| Crystal | Method | Remark | Density [g/cc] |
|---|---|---|---|
| amorphous Ta58Mg42 oxide | ML-r2SCAN+rVV10 | a learned potential made the glass | 6.68 |
| amorphous Si55Ca37La8 oxide | ML-r2SCAN+rVV10 | a learned potential made the glass | 3.09 |
| amorphous W₀.₆₂Hf₀.₂₆Ta₀.₁₂O₂.₆₈ | ML-r2SCAN+rVV10 | a learned potential made the glass | 6.21 |
| amorphous Y63Al37 oxide | ML-r2SCAN+rVV10 | a learned potential made the glass | 4.51 |
| amorphous Fe69Ta22B9 | ML-DFT (r2SCAN) | a learned potential made the glass | 10.49 |
| amorphous In66Zn18Sn16 oxide | ML-r2SCAN+rVV10 | a learned potential made the glass | 6.69 |
| amorphous Ga13S37Se50 | ML-r2SCAN+rVV10 | a learned potential made the glass | 3.56 |
| amorphous Zn₀.₄₇Al₀.₂₉Mg₀.₂₄O₁.₁₅ | ML-r2SCAN+rVV10 | a learned potential made the glass | 4.10 |
| amorphous Si39Fe31B22Ta8 | ML-DFT (r2SCAN) | a learned potential made the glass | 6.74 |
| amorphous Ge₀.₄₉Se₀.₂₉Te₀.₂₂ | ML-r2SCAN+rVV10 | a learned potential made the glass | 5.11 |
| amorphous Te₀.₆₃Ge₀.₂₇Sb₀.₁ | ML-r2SCAN+rVV10 | a learned potential made the glass | 5.57 |
| amorphous As22In14Bi49Se15 | ML-r2SCAN+rVV10 | a learned potential made the glass | 7.01 |
| amorphous Al₀.₅₅Si₀.₃₈Na₀.₀₇O₁.₆₂ | ML-r2SCAN+rVV10 | a learned potential made the glass | 2.67 |
| amorphous Ta₀.₆₆Zr₀.₁₉Nb₀.₁₅O₂.₄₁ | ML-r2SCAN+rVV10 | a learned potential made the glass | 6.72 |
| amorphous S₀.₄₆Te₀.₄₅P₀.₀₉ | ML-r2SCAN+rVV10 | a learned potential made the glass | 4.05 |
| amorphous Si67Y27Al6 oxynitride with 50% N | ML-r2SCAN+rVV10 | a learned potential made the glass | 3.59 |
| amorphous Zn₀.₄₃Lu₀.₃₅Ti₀.₂₂O₁.₄ | ML-r2SCAN+rVV10 | a learned potential made the glass | 6.84 |
| amorphous Zr₀.₆₃La₀.₃₇O₁.₈₁ | ML-r2SCAN+rVV10 | a learned potential made the glass | 5.78 |
| amorphous Ge26Sb11Hf51Se12 | ML-r2SCAN+rVV10 | a learned potential made the glass | 10.58 |
| amorphous Ta₀.₇₂N₀.₁₇Ni₀.₁₁ | ML-DFT (r2SCAN) | a learned potential made the glass | 15.09 |
| amorphous Fe66P16C18 | ML-DFT (r2SCAN) | a learned potential made the glass | 6.83 |
| amorphous Hf₀.₈Ti₀.₁₂La₀.₀₈Ox | ML-r2SCAN+rVV10 | a learned potential made the glass | 8.60 |
| amorphous silicon aluminum oxynitride (Si₀.₉₃Al₀.₀₇O₁.₃₈₁N₀.₃₈₉) | ML-r2SCAN+rVV10 | a learned potential made the glass | 2.47 |
| amorphous Mo40Ba39Si21 oxide | ML-r2SCAN+rVV10 | a learned potential made the glass | 4.80 |
| amorphous Ca₀.₇₈Ge₀.₂₂Ox | ML-r2SCAN+rVV10 | a learned potential made the glass | 3.41 |
| amorphous Hf₀.₆₃Al₀.₁₇Nb₀.₁₁La₀.₀₉O₁.₉₃ | ML-r2SCAN+rVV10 | a learned potential made the glass | 7.75 |
| amorphous Al55Hf45 oxynitride with 10% N | ML-r2SCAN+rVV10 | a learned potential made the glass | 6.59 |
| amorphous Se₀.₆₇S₀.₂₇Bi₀.₀₆ | ML-r2SCAN+rVV10 | a learned potential made the glass | 3.87 |
| amorphous Fe61B35C4 | ML-DFT (r2SCAN) | a learned potential made the glass | 6.95 |
| amorphous lanthanum zirconium hafnium oxynitride (La₀.₆₃Zr₀.₂₂Hf₀.₁₅O₀.₆₂₆N₀.₇₀₆) | ML-r2SCAN+rVV10 | a learned potential made the glass | 6.48 |
| amorphous phosphorus silicon boron oxynitride (P₀.₄₆Si₀.₄₆B₀.₀₈O₁.₂₁₁N₀.₆₅₂) | ML-r2SCAN+rVV10 | a learned potential made the glass | 2.61 |
| amorphous Ta₀.₇₁Ir₀.₂₉ | ML-DFT (r2SCAN) | a learned potential made the glass | 16.39 |